Estimates, from a fitted model

Each compound, then its ML-estimated static dielectric constant
Bi0.12Y0.88PO4 10.4
LiCrW2O8 18.6
NbTiErO6 25.5
GeBi14O23 41.3
RhCoF6 5.5
PbTi0.4Si0.6O3 60
CdI 14.7
CaBa2Ge2O7 10.3
INO2 5.6
MnTcF6 6.0
Ca3CdO4 13.0
IrDySBr4 7.9
Ba6Nb4TePb4O23 64
HIO2 6.8
Sr0.15S1.968Pb0.85 47.5
W3Zn2O8 13.1
AsBr3O 5.6
K2PH5O6 5.8
Sr4FeLa3O10 25.4
Sc0.2In0.8P 12.8
TaEuBa2O6 36.1
CaH3OF3 7.0
CaH4Pb2C6V6O8 12.1
MnBa2Ge2O7 9.6
WCrLaAgO8 13.3
Na2Al5Ag5O11 9.4
SiNiF6 [R-3] 4.49
Ge3Bi2Cl18 6.4
CsRhSe2O8 [C2/m] 6.7
Ag3VS4 6.8
Pd3MgO6 14.4
CuCa2Ge2O7 11.5